Estimated by a model fitted to DFT

- Pm3̄m ZrRh₃(100)/P6₃/mmc Zr₂InN(0001) stack: surrogate r2SCAN+rVV10 work of separation 5.69 J/m²
- Pm3̄m Ca₃PN(110)/P2₁2₁2₁ Ag₂GeO₃(001) stack: surrogate r2SCAN+rVV10 work of separation 2.83 J/m²
- Fm3̄m PtSn₂(111)/Pm3̄m Cu₃Au(111) stack: surrogate r2SCAN+rVV10 work of separation 1.76 J/m²
- P63mc MgTe(11-20) on Fm-3m Cs2TeBr6(100): surrogate r2SCAN+rVV10 work of separation 0.23 J/m²
- I4/mmm TiAl₃(112)/P6₃/mmc Os(101̄1) stack: surrogate r2SCAN+rVV10 work of separation 5.56 J/m²
- Fm3̄m Pd(111)/R3̄m BaTiF₆(011̄2) stack: surrogate r2SCAN+rVV10 (remark: this method failed a lab check: work of separation) work of separation 0.48 J/m²
- I4/mmm Ba4As2O(001) on Fm-3m CdO(100): surrogate r2SCAN+rVV10 work of separation 0.91 J/m²
- P-6m2 TaN(11-20) on P6222 NbGe2(0001): surrogate r2SCAN+rVV10 work of separation 3.62 J/m²
- Fd3̄m ZnAl₂S₄(100)/Fm3̄m KI(100) stack: surrogate r2SCAN+rVV10 work of separation 0.29 J/m²
- R3̄m B(011̄2)/R3̄m BaSiF₆(101̄0) stack: surrogate r2SCAN+rVV10 work of separation 0.66 J/m²
- P6₂22 TaGe₂(101̄0)/Pm3̄m TbHg(100) stack: surrogate r2SCAN+rVV10 work of separation 3.06 J/m²
- Fm-3m DyH2(111) on P63/mmc YCuO2(11-20): surrogate r2SCAN+rVV10 (remark: this method failed a lab check: work of separation) work of separation 1.43 J/m²
- F4̄3m ZnS(100)/P4/nmm CaHBr(001) stack: surrogate r2SCAN+rVV10 work of separation 0.38 J/m²
- I4/mmm Ba2ZrS4(001) on Pm-3m Na3OCl(100): surrogate r2SCAN+rVV10 work of separation 0.66 J/m²
- P6₃/mmc NiSb(0001)/R3c Ag₃AsS₃(112̄0) stack: surrogate r2SCAN+rVV10 (remark: this method failed a lab check: work of separation) work of separation 1.8 J/m²
- Pnma Pt₃Ge₂(001)/Fm3̄m Co(100) stack: surrogate r2SCAN+rVV10 work of separation 2.81 J/m²